Formula & Method & Remark & Young's modulus E [GPa] \\
\hline
non-crystalline GeSiTe (atomic ratio Ge:Si:Te = 29:12:59) & ML-r2SCAN+rVV10 & a learned potential made the glass & 22.6 \\
non-crystalline Y$_{32.1}$Zr$_{6.6}$O$_{61.3}$ & ML-r2SCAN+rVV10 & a learned potential made the glass & 117 \\
non-crystalline Hf–Al–Zr–O–N (16.5 at.% Hf, 13.7 at.% Al, 10.1 at.% Zr, 31.6 at.% O and 28.1 at.% N) & ML-r2SCAN+rVV10 & a learned potential made the glass & 161 \\
amorphous Fe$_{65}$Zn$_{12}$B$_{23}$ & ML-r2SCAN & a learned potential made the glass; the modulus is about 15% above a fully relaxed glass's & 164 \\